# Output of a DFT surrogate for possibly hypothetical materials (not calculations)

TiO2 (110) (P4_2/mnm) deposited on α-BaCu2Se2 (001) by ML-r2SCAN+rVV10 -> shortest distance across the interface 2.0 Å